Estimated by a model fitted to DFT

A defect pair of a Ni interstitial defect and Ca at the Ga position (Niᵢ–Ca_Ga) in GaN was studied in surrogate hybrid DFT (HSE06), where its Eb (Ca_Ga⁻ + Niᵢ⁰ ⇌ (Ca_Ga–Niᵢ)⁻, isolated defects minus complex) equals 0.33 eV.
A defect pair of Ta at the Hf position and Ag at the Hf position (Ta_Hf–Ag_Hf) in o-HfO₂ (space group No. 29) was studied in ML-hybrid DFT (HSE06), where its Eb (Ag_Hf³⁻ + Ta_Hf³⁻ ⇌ (Ag_Hf–Ta_Hf)⁶⁻, isolated defects minus complex) equals -0.92 eV.